Provenance: each value below was estimated by a machine-learned model emulating the named method, and none was calculated or measured. Some random noise has been added.

The predicted work of separation after relaxation for the Cu(111)/Ti-terminated TiB₂(0001) (aluminium diboride structure) stack with H impurities at 7.0e14 cm⁻² between the layers (remark: this method has passed no lab check, and failed one on pairs that react), using ML-r2SCAN+rVV10, is about 2.9 J m⁻².
According to ML-r²SCAN, the interfacial work of separation for YSi(010) (CrB structure) covered first with B at 2.38 monolayer coverage and then with Sr(001) (remark: not checked against measurements) equals about 1.64 J m⁻².
If you need the work of separation (relaxed, with the impurity staying on whichever surface gives the lower energy) for an interface holding B at an areal density of 5.8 nm^-2 between Cu(111) and Ta-terminated TaN(0001) (tungsten carbide structure) (remark: not checked against measurements), ML-r²SCAN gives about 3.8 J m⁻².
Property: work of separation; system: the In(101)/Nb-terminated NbB₂(0001) (aluminium diboride structure) stack with 6.7e14 O atoms per square centimetre between the layers (remark: not checked against measurements); ML-r²SCAN value: 0.81 J m⁻².
We consider the Ag(111)/Pd₂Si(11-21) (Fe2P structure) interface with Cl at 2.8 atoms per nm² (remark: not checked against measurements), for which the ML-r²SCAN relaxed separation energy per unit area is 0.72 J m⁻².
Within ML-r²SCAN, the relaxed separation work (lower of the values for leaving the impurity on the film or on the substrate) for the Pb(001)/Ta-terminated TaB₂(0001) (aluminium diboride structure) interface after the addition of O at a coverage of 1.12 ML (remark: not checked against measurements) comes to about 0.4 J m⁻².
Going by ML-r2SCAN+rVV10, the work of separation after relaxation for Ag(111) on Nb₂O₅(111) (B-type pentoxide structure) with a sheet density of 2.0e14 C atoms per cm² between them (remark: this method failed a lab check: a work of adhesion's change between two substrates) should be about 0.6 J m⁻².
Next is CoSi(110) (FeSi structure) coated with Au(001), with Al at 0.80 monolayer coverage at the boundary (remark: this method has passed no lab check, and failed one on pairs that react), where ML-r2SCAN+rVV10 puts the relaxed work of separation at 2.47 J m⁻².
ML-r2SCAN+rVV10 work of separation after relaxation for Cr(110) in contact with TaN-terminated TaN(11-21) (ε-TaN structure) across an interface containing P at 2/3 monolayer coverage (remark: this method has passed no lab check, and failed one on pairs that react): about 2.02 J m⁻².
According to ML-r2SCAN+rVV10, the relaxed interfacial work of separation for a film of Cr(110) on B-terminated ScB₂(11-21) (aluminium diboride structure) with a sheet density of 1.1e15 N atoms per cm² at the interface (remark: this method has passed no lab check, and failed one on pairs that react) equals about 3.2 J m⁻².
For an interface holding Si at an areal density of 11.3 nm^-2 between W(110) and WC-terminated W₂C(110) (ζ-Fe2N structure) (remark: not checked against measurements), the interfacial work of separation expected from ML-r²SCAN is 3.09 J m⁻².
Evaluating the separation energy per unit area (after relaxation, impurity kept on the side that minimizes the energy) for Mo(110)/Y₂Si₂O₇(110) (thortveitite structure) with a sheet density of 7.6e14 Al atoms per cm² between film and substrate (remark: not checked against measurements) with ML-r²SCAN gives 1.0 J m⁻².
At the ML-r²SCAN level, the relaxed film-substrate work of separation for YAlO₃(100) (orthorhombic perovskite structure) covered first with 9.2 atoms of Cl per square nanometre and then with RuAl(110) (remark: not checked against measurements) is 0.2 J m⁻².
Checked the ML-r2SCAN+rVV10 work of separation (relaxed, with the impurity staying on whichever surface gives the lower energy) for the Cu(001)-on-VSi-terminated V₃Si(001) (A15 structure) interface carrying 4.6e14 Cl atoms per square centimetre (remark: this method has passed no lab check, and failed one on pairs that react) and got 0.5 J m⁻².
For the interface between Ru(0001) and SrF₂(111) (fluorite structure) containing 1.2e15 Mn atoms per square centimetre (remark: not checked against measurements), we find the ML-r²SCAN relaxed separation energy per unit area to be 0.8 J m⁻².
The entry for Au(111) deposited over an amount of Mn equivalent to 0.86 ML on Ti-terminated TiB₂(0001) (aluminium diboride structure) (remark: this method has passed no lab check, and failed one on pairs that react) records the ML-r2SCAN+rVV10 work of adhesion (energy per area to part the interface into relaxed surfaces, leaving the impurity where the energy is lower) as about 3.9 J m⁻².
ML-r2SCAN+rVV10 | W(110) on TaN-terminated TaN(10-11) (tungsten carbide structure) with 1.3e15 Zr atoms per square centimetre between them (remark: this method has passed no lab check, and failed one on pairs that react) | impurity-modified work of separation | 4.2 J m⁻²
